Rough figures, taken from calculations and perturbed at random

| formula | symmetry | system | method | remark | result |
|---|---|---|---|---|---|
| α-quartz SiO2 | - | complex of N in place of one O atom and a F atom at an interstitial site | approximate HSE06 | N_O–F_i can rearrange into a lower defect | thermodynamic charge transition level (+1/0) from the valence band 1.85 eV |
| β-Ga2O3 | - | interstitial H beside N substituting for O | approximate HSE06 | - | location of ε(+2/0) above the valence band edge 1.03 eV |
| bulk 2H-MoS2 | - | Cl on S's site next to F on S's site | approximate HSE06 | - | +1/0 charge-state transition energy above the VBM 0.81 eV |
| monoclinic HfO2 | P21/c | Sc on Hf's site next to Y on Hf's site | approximate HSE06 | - | complex binding energy for total charge 0 1.37 eV |
| SiC | - | interstitially diffusing Ti [+4], 3C | approximate r2SCAN | - | activation energy for migration (in all three dimensions) 3.49 eV |
| ZrO2 | P21/c | +2 state of diffusing Mn interstitials, monoclinic, unpaired electrons: 3 | approximate r2SCAN | If the spin changes on the way, to 5 unpaired electrons, the barrier in r2SCAN could be as low as 2.84 eV; If the spin changes on the way, to 5 unpaired electrons, the barrier in HSE06 could be as low as 2.46 eV | migration enthalpy (along [1 0 1]) 3.31 eV |
| silicon | - | Si monovacancy and Sn occupying one Si site side by side | approximate HSE06 | - | binding energy with the Fermi level at the valence band's top 1.5 eV |
| La2O3 | P-3m1 | B_int^-1, hexagonal, unpaired electrons: 2 | approximate r2SCAN | If the spin changes on the way, to 0 unpaired electrons, the barrier in r2SCAN could be as low as 1.32 eV; If the spin changes on the way, to 0 unpaired electrons, the barrier in HSE06 could be as low as 1.39 eV | migration barrier (within the (0 0 1) plane) 1.31 eV |
| wurtzite BeO | - | B_Be-H_i complex | approximate HSE06 | - | transition level below conduction band (0/-2) 1.94 eV |
| Ge | Fd-3m | interstitial arsenic diffusion, diamond-cubic, charge +1 | approximate r2SCAN | - | diffusion barrier (in all three dimensions) 0.21 eV |
| α-Al2O3 | R-3c | N on the O sublattice next to C on the O sublattice | approximate HSE06 | - | ε(+1/0) above the valence band maximum 3.39 eV |
| cubic Y2O3 | - | O interstitial and a single Ge atom replacing Y side by side | approximate HSE06 | Ge_Y–O_i(-1) is lower with its parts further apart | ε(+1/-1) above the valence band maximum 2.09 eV |
| InP | F-43m | Al_int in charge state +3, zinc-blende | approximate r2SCAN | - | diffusion barrier (in all three dimensions) 1.41 eV |
| crystalline InGaZnO4, with Ga and Zn ordered in rows | - | nearest-neighbor pair of a nitrogen atom occupying an oxygen site and substitutional lithium on the zinc sublattice | approximate HSE06 | - | -1/-2 thermodynamic level (from VBM) 2.87 eV |
| HfZrO4 | Pc | La at a Zr site paired with Si replacing a Hf atom, an ordered alloy | approximate HSE06 | - | 0/-1 level relative to the VBM 1.2 eV |
| rhombohedral LaAlO3 | - | N on O's site next to interstitial H | approximate HSE06 | - | energy lowering upon pairing, N_O(-1) + H_i(+1) → N_O–H_i(0) 1.37 eV |
| hafnon, HfSiO4 | - | +1 state of interstitially diffusing K | approximate HSE06 | - | migration enthalpy (along [0 0 1]) 0.17 eV |
| wurtzite GaN | P63mc | nearest-neighbour configuration of an interstitial H atom and In at a site normally held by Ga | approximate HSE06 | - | ε(+1/-1) − E_V 2.7 eV |
| rock-salt MgO | - | Ti on Mg's site next to interstitial H | approximate HSE06 | - | binding energy for all-neutral constituents 2.76 eV |
| Si2N2O | Cmc21 | nearest-neighbour configuration of O on the N sublattice and the Al_Si substitutional defect | approximate HSE06 | the host may rearrange around Al_Si–O_N(-2) | binding energy of the complex formed via Al_Si(-1) + O_N(-1) → Al_Si–O_N(-2) -0.39 eV |
| 2H-AlN | - | complex of C at a N site and Li on the Al site | approximate HSE06 | C_N–Li_Al can rearrange into a lower defect | -1/-2 level, VBM-referenced 1.97 eV |
| C | Fd-3m | single As atom replacing C directly beside N on the C sublattice | approximate HSE06 | - | energy released by the reaction As_C(+1) + N_C(-1) → As_C–N_C(0) 1.99 eV |
| Al | - | In_Al-V_Al pair, fcc | approximate r2SCAN | - | activation energy for migration (in all three dimensions) 1.19 eV |
| cubic Sc2O3 | - | Al_Sc substitution paired with substitutional Zr on the Sc sublattice | approximate HSE06 | - | energy gain upon Al_Sc(0) + Zr_Sc(-1) → Al_Sc–Zr_Sc(-1) 0.1 eV |